# Estimates from a network trained on simulations

[ML-r²SCAN] Nb3Au on amorphous HfO2 (remark: a learned potential made the glass): unrelaxed work of separation = 2.32 J/m2
[ML-r²SCAN] Re₃Lu on ZrO₂ (remark: a learned potential made the glass): unrelaxed work of separation = 3.73 J/m2
[ML-r²SCAN] Pd₃Ga on SiO₂ (remark: a learned potential made the glass): unrelaxed work of separation = 0.25 J/m2
[ML-r²SCAN] Fe₃Al on ZrO₂ (remark: a learned potential made the glass): unrelaxed work of separation = 2.31 J/m2
[ML-r²SCAN] largely disordered Zr₃Zn on Al₂O₃ (remark: a learned potential made the glass): unrelaxed work of separation = 3.62 J/m2
[ML-r²SCAN] crystalline Mo3Al on amorphous Al2O3 (remark: a learned potential made the glass): unrelaxed work of separation = 1.97 J/m2
[ML-r²SCAN] Sn3Al on amorphous Al2O3 (remark: a learned potential made the glass): unrelaxed work of separation = 0.78 J/m2
[ML-r²SCAN] crystalline TiVN2 on amorphous SiO2 (remark: a learned potential made the glass): unrelaxed work of separation = 0.67 J/m2
[ML-r²SCAN] Os₃Hf on Al₂O₃ (remark: a learned potential made the glass): unrelaxed work of separation = 2.79 J/m2
[ML-r²SCAN] largely disordered PdY on HfSiO₄, with 4.5 O/nm² at the interface (remark: a learned potential made the glass): unrelaxed work of separation = 2.66 J/m2
[ML-r²SCAN] Hf₃Re on HfO₂ (remark: a learned potential made the glass): unrelaxed work of separation = 3.70 J/m2
[ML-r²SCAN] crystalline ZrWC₂ on Al₂O₃ (remark: a learned potential made the glass): unrelaxed work of separation = 1.43 J/m2
[ML-r²SCAN] Al on SiO₂ (remark: a learned potential made the glass): unrelaxed work of separation = 0.86 J/m2
[ML-r²SCAN] Cd3Fe on amorphous HfO2 (remark: a learned potential made the glass): unrelaxed work of separation = 0.60 J/m2
[ML-r²SCAN] PdW on HfSiO₄ (remark: a learned potential made the glass): unrelaxed work of separation = 0.79 J/m2
[ML-r²SCAN] crystalline Zn on amorphous HfO2 with 2 O/nm² between them (remark: a learned potential made the glass): unrelaxed work of separation = 1.91 J/m2
[ML-r²SCAN] largely disordered Zr3Pt on amorphous Al2O3 with 2 O/nm² between them (remark: a learned potential made the glass): unrelaxed work of separation = 3.58 J/m2
[ML-r²SCAN] crystalline Ru₃Ta on ZrO₂ (remark: a learned potential made the glass): unrelaxed work of separation = 2.86 J/m2
[ML-r²SCAN] largely disordered ScV on amorphous Al2O3 (remark: a learned potential made the glass): unrelaxed work of separation = 4.48 J/m2
[ML-r²SCAN] In₃Pt on HfO₂, with 4.5 O/nm² at the interface (remark: a learned potential made the glass): unrelaxed work of separation = 2.62 J/m2
[ML-r²SCAN] Ag3Si on amorphous SiO2 (remark: a learned potential made the glass): unrelaxed work of separation = 0.19 J/m2
[ML-r²SCAN] crystalline TiVC₂ on SiO₂ (remark: a learned potential made the glass): unrelaxed work of separation = 0.62 J/m2
[ML-r²SCAN] Os₃Ta on HfSiO₄ (remark: a learned potential made the glass): unrelaxed work of separation = 1.62 J/m2
[ML-r²SCAN] crystalline Ta₃MoN₄ on ZrO₂ (remark: a learned potential made the glass): unrelaxed work of separation = 1.45 J/m2